Crystal; Symmetry; Case; Method; Activation barrier for hopping [eV]
BiGa₂AlS₆; C2/c; migration of the sulfur vacancy, ion charge: -2, path: the easiest; ML-r2SCAN+rVV10 on a learned potential's paths; 0.95
fcc Ni; -; nickel diffusing interstitially, path: the easiest; ML-r2SCAN on a learned potential's paths; 0.13
Ge₂MoO₇; P2₁; migration of the molybdenum vacancy, ion charge: 3, path: the easiest; ML-HSE06 on a learned potential's paths; 2.29
BiTi₂N₂; I4/mmm; nitrogen diffusing interstitially, path: the easiest; ML-r2SCAN on a learned potential's paths; 0.75
Na₂O₂; P6₃/mmc; sodium diffusing interstitially, ion charge: 1, path: the easiest; ML-HSE06 on a learned potential's paths; 0.24
VO₂; Pnma; migration of the oxygen vacancy, ion charge: -2, path: the easiest; ML-HSE06 on a learned potential's paths; 0.39
Y₅Sn₃; P6₃/mcm; migration of the yttrium vacancy, path: the easiest; ML-r2SCAN on a learned potential's paths; 1.15
Co₂OS; I4̄2d; migration of the oxygen vacancy, ion charge: -2, path: the easiest; ML-HSE06 on a learned potential's paths; 1.34
Ta₇Rh₆B₈; P6/m; boron diffusing interstitially, path: the easiest; ML-r2SCAN on a learned potential's paths; 0.78
Cd2AuAlSe4; I-42m; Au migration by the interstitial mechanism, charge: 2, path: the easiest; ML-HSE06 on a learned potential's paths; 0.24
Zr₃Te₄; C2/m; migration of the tellurium vacancy, path: the easiest; ML-r2SCAN+rVV10 on a learned potential's paths; 1.50
SrBi₂Sb₂O₉; Cmc2₁; migration of the strontium vacancy, ion charge: 2, path: the easiest; ML-HSE06 on a learned potential's paths; 4.13
TbGaSe; Pnma; migration of the selenium vacancy, path: the easiest; ML-r2SCAN on a learned potential's paths; 1.67
AgInSe₂; I4̄2d; silver diffusing interstitially, ion charge: 1, path: the easiest; ML-HSE06 on a learned potential's paths; 0.07
Fe₂AlB₂; Cmmm; migration of the boron vacancy, path: the easiest; ML-r2SCAN on a learned potential's paths; 0.67
zircon-type YVO₄; -; migration of the yttrium vacancy, ion charge: 3, path: the easiest; ML-r2SCAN on a learned potential's paths; 2.43
NaB6; P6/mmm; B migration by the interstitial mechanism, path: the easiest; ML-r2SCAN on a learned potential's paths; 0.83
BaAu₃GaS₄; C2/m; migration of the gallium vacancy, ion charge: 2, path: the easiest; ML-r2SCAN+rVV10 on a learned potential's paths; 1.43
Li2MnWO6; P21/c; Mn migration by the vacancy mechanism, charge: 2, path: the easiest; ML-HSE06 on a learned potential's paths; 2.72
AgGeS; Pnma; migration of the silver vacancy, ion charge: 1, path: the easiest; ML-HSE06 on a learned potential's paths; 0.25
Ba3SmRhO6; R-3c; O migration by the vacancy mechanism, charge: -2, path: the easiest; ML-r2SCAN on a learned potential's paths; 1.01
As₂O₅; C2/c; migration of the oxygen vacancy, ion charge: -2, path: the easiest; ML-r2SCAN on a learned potential's paths; 1.25
Ca7Ga2Cu5Au3; C2/c; Ca migration by the vacancy mechanism, path: the easiest; ML-r2SCAN on a learned potential's paths; 0.56
ThO₂; Pca2₁; migration of the oxygen vacancy, ion charge: -2, path: the easiest; ML-r2SCAN on a learned potential's paths; 0.52
NaInSe₂; I4̄2d; sodium diffusing interstitially, ion charge: 1, path: the easiest; ML-HSE06 on a learned potential's paths; 0.19
Ba₂ZrIrO₆; Fm3̄m; migration of the oxygen vacancy, ion charge: -2, path: the easiest; ML-r2SCAN on a learned potential's paths; 1.83
MnFeTi(PO₄)₃; R3c; migration of the oxygen vacancy, ion charge: -2, path: the easiest; ML-r2SCAN on a learned potential's paths; 0.87
Sr₃Mg₂Al₆Ga₄O₂₀; P2₁/m; migration of the strontium vacancy, ion charge: 2, path: the easiest; ML-HSE06 on a learned potential's paths; 2.19
Ti₂₃RuO₄₈; Cm; migration of the oxygen vacancy, ion charge: 2, path: the easiest; ML-r2SCAN+U on a learned potential's paths; 0.97
Fe₂TcTl; I4/mmm; migration of the thallium vacancy, path: the easiest; ML-r2SCAN on a learned potential's paths; 0.74
La₂Sn₂O₇; P1̄; migration of the oxygen vacancy, ion charge: -2, path: the easiest; ML-r2SCAN on a learned potential's paths; 0.58
Sm₃NbO₄S₃; Pna2₁; oxygen diffusing interstitially, ion charge: -2, path: the easiest; ML-r2SCAN+U on a learned potential's paths; 0.65